Surrogate-model predictions

* 3C-SiC [F-43m], Ag on C's site next to Sn on C's site: estimated HSE06 (remark: shallow levels aren't counted) thermodynamic +2/+1 level above the valence band 0.45 eV